ML-HSE06 hybrid DFT gives the (001) surface of Sc3Cd2P3I4O24 in C2 (from the bulk band edges) an ionisation energy of 7.75 eV.
ML-r2SCAN+U gives the WVF6(3-1-21) surface in R-3, rhombohedral (from the bulk band edges) an ionisation energy of 5.54 eV.
ML-r2SCAN+rVV10 predicts that the alpha-HfNBr(0 0 1) surface (from the bulk band edges) has an ionisation energy of 6.53 eV.
ML-r2SCAN meta-GGA predicts that the ordered Cs0.75Na0.25BH4(0 1 1) surface in P2_1, monoclinic (from the bulk band edges) has an ionisation energy of 6.71 eV.
ML-HSE06 hybrid DFT predicts that the PtNiAl2O6(1 1 1) surface in Fm-3m, cubic (from the bulk band edges) has an ionisation energy of 6.60 eV.
ML-HSE06 hybrid DFT predicts that the Tb2Sr3O5Cl2(1 1 0) surface in I4/mmm, tetragonal (from the bulk band edges) (remark: 4f levels left out) has an ionisation energy of 5.86 eV.
ML-r2SCAN+rVV10 gives the C4H14MnP8O6(0 1 0) surface in P-1, triclinic (from the bulk band edges) an ionisation energy of 4.89 eV.
ML-HSE06 hybrid DFT gives the Cs2Ge4O7(10-11) surface in P-3m1, trigonal (from the bulk band edges) an ionisation energy of 5.38 eV.
ML-r2SCAN meta-GGA predicts that the CuTmS2(1 0 -1) surface in P2_1/c, monoclinic (from the bulk band edges) (remark: 4f levels left out) has an ionisation energy of 4.84 eV.
ML-HSE06 hybrid DFT gives the Cd3Ba4Li2P6(0 1 0) surface in Cmcm, orthorhombic (from the bulk band edges) an ionisation energy of 2.85 eV.
ML-r2SCAN meta-GGA predicts that the Ba2Li4Si2H8C9S11(1 0 0) surface in P2_1/c, monoclinic (from the bulk band edges) has an ionisation energy of 5.36 eV.
ML-HSE06 hybrid DFT gives the SnLi2CaS4(0 0 1) surface in I222, orthorhombic (from the bulk band edges) an ionisation energy of 6.25 eV.